Learned estimates of DFT results for known or invented materials (not first-principles results).

formula  theory  remark  φ_Bn [eV]
NiAs2 on a 6H-SiC(000-1) substrate  ML-r²SCAN with HSE06 band edges  this method failed a lab check  1.22